Within ML-r²SCAN with HSE06 band edges, PtTe on 3C-SiC(001) (remark: this method failed a lab check) is found to have a Schottky barrier to the conduction band of 0.52 eV.

HfH2 on Ge(001) was studied in ML-r²SCAN with HSE06 band edges (remark: this method failed a lab check), where its Schottky barrier to the conduction band equals 0.44 eV.

Pd on H-terminated diamond(111) was studied in ML-r²SCAN with HSE06 band edges (remark: this method failed a lab check), where its Schottky barrier to the conduction band equals 4.70 eV.

the MoIr/BeTe (001) contact was studied in ML-r²SCAN with HSE06 band edges (remark: this method failed a lab check), where its Schottky barrier to the conduction band equals 2.19 eV.

the Re3B/InGaP2 (001) contact was studied in ML-r²SCAN with HSE06 band edges (remark: this method failed a lab check), where its Schottky barrier to the conduction band equals 0.79 eV.

Within ML-r²SCAN with HSE06 band edges, the TiTe/Si (111) contact (remark: this method failed a lab check) is found to have a Schottky barrier to the conduction band of 0.31 eV.

Within ML-r²SCAN with HSE06 band edges, the ScRh3/AlGaAs2 (110) contact (remark: this method failed a lab check) is found to have a Schottky barrier to the conduction band of 0.79 eV.

the PdPb2/Si (110) contact was studied in ML-r²SCAN with HSE06 band edges (remark: this method failed a lab check), where its Schottky barrier to the conduction band equals 0.65 eV.